Machine-learning estimates, not calculations

ML-hybrid DFT (HSE06) predicts that the Si_{O}–K_{i} complex in α-quartz SiO2 (remark: shallow levels aren't counted) has a (+/0) thermodynamic transition level above the valence band edge of 3.87 eV.
surrogate hybrid DFT (HSE06) gives the As_{In}–Ga_{P} complex in zinc blende InP (remark: shallow levels aren't counted) a (2+/+) thermodynamic transition level above the valence band edge of 0.25 eV.